Machine-learning estimates, not calculations

monoclinic HfO2 in P21/c, Sr on Hf's site next to interstitial Ni
functional: ML-HSE
remark: shallow levels aren't counted
(1+/0) donor level above the valence band: 1.46 eV